Machine-learning estimates for materials that may not exist (not calculations).

Compound & Space group & Case & Method & Remark & Result \\
\hline
cubic S₂CrRe & Fm3̄m, #225 & - & ML-DFT-r2SCAN & - & incompressibility 132 GPa \\
Al₀.₃₇₅Ga₀.₆₂₅As/In₀.₆₈₇₅Al₀.₀₆₂₅Ga₀.₂₅As₀.₃₇₅P₀.₆₂₅ heterojunction, coherently strained to (001)-oriented GaAs & - & - & ML-HSE06 + spin-orbit coupling & this method failed a lab check & valence band offset Ev(Al₀.₃₇₅Ga₀.₆₂₅As) − Ev(In₀.₆₈₇₅Al₀.₀₆₂₅Ga₀.₂₅As₀.₃₇₅P₀.₆₂₅) -0.04 eV \\
Ge (111)–GdSi interface & - & - & ML-DFT-r2SCAN & - & interface energy -0.09 J m⁻² \\
rhombohedral CdInPS & R3m, #160 & S on the P site (S_P) & ML-r2SCAN+rVV10 with HSE06 band edges & further charges may be stable & (+/0) charge transition level above the VBM 1.56 eV \\